Machine-learning estimates for known or invented materials.

With an ML model of the study of adsorption in HSE06 (starting from r²SCAN's structures), we obtain for a (100)-oriented surface of Sb₂As₄Pt₃ (space group Pmc2₁, No. 26) an E_ads of CO (HSE06) of -0.79 eV.
Calculations on a (112̄0)-oriented surface of V (space group P6₃/mmc, No. 194) with an ML model of the study of adsorption in HSE06+D4 (starting from r²SCAN's structures) yield an O adsorption energy (HSE06+D4) of -3.19 eV.
With ML-RPBE, we obtain for a (001)-oriented surface of HfTa₂Hg (space group P4/nmm, No. 129) an E_ads(C) from RPBE of 4.14 eV.
With an ML model of the study of adsorption in HSE06+D4 (starting from r²SCAN+rVV10's structures), we obtain for a (100)-oriented surface of CdZn₂Te₃ (space group Imm2, No. 44) a H adsorption energy (HSE06+D4) of 1.68 eV.
With ML-r2SCAN, we obtain for a (100)-oriented surface of Ga₆Pb₃Se₈S₄ (space group Pnma, No. 62) a H adsorption energy (r2SCAN) of 0.82 eV.
Calculations on a (100)-oriented surface of Cu₃Si (space group I4̄2d, No. 122) with an ML model of the study of adsorption in HSE06 (starting from r²SCAN's structures) yield a HSE06 adsorption energy of H of -0.35 eV.
Calculations on a (011)-oriented surface of ZrNi₂C₂ (space group Immm, No. 71) with ML-RPBE yield a CO adsorption energy (RPBE) of -1.43 eV.
With ML-RPBE, we obtain for the (112) surface of TePd2P2 (space group P4/nmm) a CH₃ adsorption energy (RPBE) of 0.59 eV.
Calculations on a (010)-oriented surface of Bi₄ZnO₉ (space group P2/c, No. 13) with ML-r2SCAN yield a H adsorption energy (r2SCAN) of -1.53 eV.
Calculations on a (102)-oriented surface of CoNiGe₂ (space group Pmc2₁, No. 26) with ML-r2SCAN yield a C adsorption energy (r2SCAN) of 2.81 eV.
Calculations on a (010)-oriented surface of Hf₂Cu₂Si₃ (space group Cmcm, No. 63) with an ML model of the study of adsorption in HSE06 (starting from r²SCAN's structures) yield a HSE06 adsorption energy of O of -0.67 eV.
Calculations on a (001)-oriented surface of Y₄ZrP₅ (space group I4/m, No. 87) with ML-RPBE yield an E_ads(N) from RPBE of 0.37 eV.
With ML-r2SCAN, we obtain for a (112̄0)-oriented surface of HfV₂ (space group P6₃/mmc, No. 194) a H adsorption energy (r2SCAN) of -1.17 eV.
With ML-RPBE, we obtain for a (010)-oriented surface of Ag₅Au₆Ga (space group Cmmm, No. 65) an E_ads(O) from RPBE of 2.04 eV.
Calculations on the (112) surface of BaIn3Ge (space group I4mm) with ML-RPBE yield an E_ads(O) from RPBE of -0.05 eV.
With ML-r2SCAN, we obtain for a (0001)-oriented surface of NiIrPt₂ (space group R3m, No. 160) an OH adsorption energy (r2SCAN) of 0.87 eV.
With an ML model of the study of adsorption in HSE06 (starting from r²SCAN's structures), we obtain for a (010)-oriented surface of Ag₂CdGeS₄ (space group Pmn2₁, No. 31) a HSE06 adsorption energy of S of 1.22 eV.
With ML-RPBE, we obtain for a (011̄5)-oriented surface of ordered In₀.₅Al₁.₅SnSb₀.₅As₁.₅ (space group R3m, No. 160) an E_ads(N) from RPBE of 0.58 eV.
With ML-RPBE, we obtain for a (010)-oriented surface of OsCo (space group Pnma, No. 62) an OH adsorption energy (RPBE) of -0.21 eV.
Calculations on a (100)-oriented surface of Hf₃Mn₈Zn₄Ni₃ (space group I4̄m2, No. 119) with ML-r2SCAN yield a H adsorption energy (r2SCAN) of -0.94 eV.
With ML-RPBE, we obtain for a (111)-oriented surface of LaPd₆ThS₈ (space group Pm3̄, No. 200) an OH adsorption energy (RPBE) of -0.52 eV.
Calculations on a (301)-oriented surface of AlPt₈ (space group I4/mmm, No. 139) with ML-RPBE yield an E_ads(H) from RPBE of -0.38 eV.
With ML-RPBE, we obtain for the (10-12) surface of FeO3 (space group P6322) an E_ads(O) from RPBE of 2.77 eV.
With an ML model of the study of adsorption in HSE06+D4 (starting from r²SCAN+rVV10's structures), we obtain for a (100)-oriented surface of TlCdO₂ (space group P4/mmm, No. 123) an O adsorption energy (HSE06+D4) of 3.09 eV.